README: all listed values are machine-learned estimates of what the stated method would give and should not be cited as calculations or measurements. Some random noise has been added.

The solute segregation energy (energy with the dopant at its preferred interface site less that with it in the semiconductor) for Ca5Ge3 (relaxed from COD 1525750) on Si(110) with B on the Si sublattice at the interface (remark: an idealized interface), according to estimated r2SCAN, is -0.4 eV.
The table lists the estimated r2SCAN solute segregation energy (energy with the dopant at its preferred interface site less that with it in the semiconductor) for a single N atom replacing Si at the buried interface of TiCu (relaxed from COD 1524654)-covered Si(001) (remark: an idealized interface) as -2.36 eV.
For the best-site segregation energy of the S_Ge substitutional defect at the plane of contact between Ta (bcc) and Ge(110) (remark: an idealized interface), estimated r2SCAN yields -3.4 eV.
The estimated r2SCAN value of the segregation energy (best interface site versus semiconductor bulk, negative values favour pile-up) for a substitutional N atom at the interface that Si(111) forms with Hf5Ge3 (remark: an idealized interface) is about -3.8 eV.
Method: estimated r2SCAN; property: dopant segregation energy (positive if the dopant prefers the semiconductor interior to every interface site); structure: the Li_i defect at the buried interface of PtGe (MnP type)-covered Si(111) (remark: an idealized interface); value: about -0.7 eV.
In this work, the segregation energy (final minus initial energy as the dopant leaves the semiconductor interior for the best interface site) for substitutional S at the Si(110) face beneath a layer of Hf (remark: an idealized interface) at the estimated r2SCAN level is about -2.7 eV.
In estimated r2SCAN, the solute segregation energy (energy with the dopant at its preferred interface site less that with it in the semiconductor) associated with the Ni_i defect at the buried interface of La-covered Ge(111) (remark: an idealized interface) is -2.79 eV.
